- Mg₂NiSb₂O₈ (C2/c): ML-r2SCAN+U hole effective mass mp* 6 m_e
- BiOBr(001) [P4/nmm]/BiSe₂(100) [C2/m] heterojunction: ML-r2SCAN+rVV10 with HSE06 band edges band offset VBM(BiOBr) − VBM(BiSe₂) -2.3 eV
- ZnSiAs₂(101) [I4̄2d] covered by NbSb₂(201̄) [C2/m]: ML-r2SCAN+rVV10 with HSE06 band edges (remark: this method failed a lab check) electron Schottky barrier 1.2 eV
- HfSe₃(001) [P2₁/m]/BiVO₄(010) [C2/c] heterojunction: ML-r2SCAN+rVV10 with HSE06 band edges band offset VBM(HfSe₃) − VBM(BiVO₄) 1.9 eV
- Y₆Hf₂Zn₆ReRh₄ (P3̄m1), Rh interstitial migration, path: the easiest: ML-r2SCAN on a learned potential's paths activation barrier for hopping 0.8 eV
- Au, isolated Ni solute atom: ML-r²SCAN enthalpy of dissolution of the solute from its elemental form 0.5 eV
- KHoS₂(0001) [R3̄m] grown on SnO₂(100) [P4₂/mnm], fit 2: ML-r2SCAN+rVV10 (remark: this method failed a lab check) W_sep 0.5 J m⁻²
- Ti3Ga on Ge(111): ML-r2SCAN with HSE06 band edges (remark: this method failed a lab check) electron Schottky barrier 0.5 eV
- BiAl2Se4 (P4/nnc), N on Se's site: ML-HSE06 (remark: further charges may be stable) transition level ε(−1/0) measured from the VBM 0.6 eV
- (111) Ca₂PuZn₂Hg₄S₁₀ surface (Pbam), from the bulk band edges: ML-r²SCAN ionization potential (IP) 5.6 eV
- amorphous 92.3Y₂O₃–7.7HfO₂ (mol%): ML-r2SCAN+rVV10 (remark: a learned potential made the glass) modulus of elasticity 113 GPa
- Mn2CoB4 (Pmmm): ML-r²SCAN E_f -0.3 eV atom⁻¹
- LiMnFeO₄ (Imma): ML-HSE06 estimated energy band gap 2.5 eV
- amorphous 51.2Al₂O₃–42.5ZrO₂–6.3Nb₂O₅ (mol%): ML-r²SCAN (remark: a learned potential made the glass) static dielectric constant ε0 14
- Li₄CuTaO₆ (C2): ML-r²SCAN hole effective mass mp* 4 m_e
- amorphous Ge₂₄Ga₂₁S₅₅: ML-r2SCAN+D3 (remark: a learned potential made the glass) formation energy E_f -0.4 eV atom⁻¹
- amorphous Se79Mg21 oxide: ML-r2SCAN+rVV10 (remark: a learned potential made the glass) modulus of elasticity 41 GPa
- Sr₃V₂O₈(011̄5) [R3̄m] covered by NbN(101̄0) [P6̄m2]: ML-r2SCAN+rVV10 with HSE06 band edges (remark: this method failed a lab check) electron Schottky barrier 2.0 eV
- Ca2Zn2(CN2)N2 (P63/mmc): ML-HSE06 estimated energy band gap 2.7 eV
- amorphous Fe₆₇B₂₄Zr₉: ML-r²SCAN (remark: a learned potential made the glass) volumetric mass density 7.2 g/cm^3
- (001) Ni₅CoC₂ surface (Immm): ML-r²SCAN WF 4.9 eV
- BiNiIn2S6 (P21/m): ML-r2SCAN+U+rVV10 and HSE06 static dielectric constant 21
- LiBaScSe3 (Cmcm): ML-r²SCAN electronic part of the relative permittivity at the r²SCAN level 6.3
- Cr₄InGeC₂ (P6̄m2): ML-r²SCAN E_f 0.0 eV atom⁻¹